# Output of a DFT surrogate for possibly hypothetical materials

Q: What does an ML model of a dielectric-dependent hybrid + spin-orbit coupling give for the BaxSr1−xTiO3 (x = 0.5)/KTaO3 interface grown on YLuO3(001) (remark: this method failed a lab check)?
A: The CBO (KTaO3 − Ba0.5Sr0.5TiO3) is 0.1 eV.

Q: What does an ML model of a dielectric-dependent hybrid + spin-orbit coupling give for NaSbO3/SrHf0.25Ti0.75O3 on SrTiO3(001) (remark: this method failed a lab check)?
A: The CBO (SrHf0.25Ti0.75O3 − NaSbO3) is 1.4 eV.

Q: What does an ML model of a dielectric-dependent hybrid + spin-orbit coupling give for the SrSnxTi1−xO3 (x = 0.25)/BiGaO3 interface grown on PbSnO3(001) (remark: this method failed a lab check)?
A: The CBO (BiGaO3 − SrSn0.25Ti0.75O3) is 0.2 eV.

Q: What does an ML model of a dielectric-dependent hybrid + spin-orbit coupling give for the Ba0.5Sr0.5Zr0.75Hf0.25O3/PbZrO3 interface grown on Ba0.5Sr0.5Zr0.75Hf0.25O3(001) (remark: this method failed a lab check)?
A: The CBO (PbZrO3 − Ba0.5Sr0.5Zr0.75Hf0.25O3) is -1.0 eV.